# Properties predicted by machine learning for known or invented materials (not calculations)

Compound & Symmetry & Theory & Electron effective mass m* [m_0] \\
\hline
Cs$_{2}$Li$_{2}$SiO$_{4}$ & P$\bar{1}$, No. 2 & ML-r²SCAN & 0.47 \\
Ag$_{2}$HfF$_{6}$ & P$\bar{6}$2m, No. 189 & ML-r²SCAN & 0.54 \\
Sn$_{4}$GePo$_{4}$Se & R3m, No. 160 & ML-r²SCAN+rVV10 & 0.167 \\
Be$_{4}$H$_{2}$KN$_{5}$O$_{6}$ & P2$_{1}$/c, No. 14 & ML-r²SCAN+rVV10 & 7.1 \\
CsPuTe$_{2}$ & R$\bar{3}$m, No. 166 & ML-r²SCAN+rVV10 & 9.6 \\
Cs4Tc6S13 & C2/c & ML-r²SCAN+rVV10 & 5.2 \\
Sc$_{3}$GaO$_{6}$ & P2$_{1}$/m, No. 11 & ML-r²SCAN+rVV10 & 1.24 \\
AlHfVO$_{6}$ & P2$_{1}$2$_{1}$2$_{1}$, No. 19 & ML-r²SCAN & 6.6 \\
Be$_{2}$MnN$_{2}$ & I4/mmm, No. 139 & ML-r²SCAN & 0.81 \\
Ba$_{2}$SrWO$_{6}$ & C2/m, No. 12 & ML-r²SCAN & 0.88 \\
(NF$_{4}$)(BF$_{4}$) & Pbcm, No. 57 & ML-r²SCAN+rVV10 & 3.9 \\
K4MoRuO6 & C2 & ML-r²SCAN+U & 9.9 \\
NdYGaAlO$_{6}$ & Cm, No. 8 & ML-r²SCAN & 0.61 \\
Ba$_{3}$Ti$_{3}$O$_{6}$(ScO$_{3}$)$_{2}$ & P$\bar{6}$2m, No. 189 & ML-r²SCAN & 1.57 \\
Rb2CdH6C6N20 & Pbcn & ML-r²SCAN+rVV10 & 3.7 \\
CsRb$_{7}$Nb$_{8}$Cl$_{48}$ & P1, No. 1 & ML-r²SCAN+rVV10 & 12.2 \\
Ag$_{3}$In$_{2}$F$_{9}$ & R$\bar{3}$c, No. 167 & ML-r²SCAN & 0.46 \\
SH$_{4}$Ti(P$_{2}$O$_{4}$)$_{2}$·2H$_{2}$O & P6$_{4}$22, No. 181 & ML-r²SCAN+U+rVV10 & 18.7 \\
Sb$_{3}$O$_{4}$F$_{2}$ & Pmn2$_{1}$, No. 31 & ML-r²SCAN+U & 1.82 \\
Mg4Mo2O9 & C2/c & ML-r²SCAN+U & 5.7 \\
C$_{4}$H$_{6}$NaN$_{3}$O$_{5}$ & Pnma, No. 62 & ML-r²SCAN+rVV10 & 7.0 \\
ZnGa$_{2}$SiN$_{4}$ & I$\bar{4}$2m, No. 121 & ML-HSE06 with spin-orbit coupling where it matters, over all directions & 0.277 \\
Cd$_{2}$Se$_{3}$S & P2$_{1}$, No. 4 & ML-r²SCAN & 0.36 \\
MgCa$_{3}$O$_{4}$ & Cmmm, No. 65 & ML-r²SCAN & 0.61 \\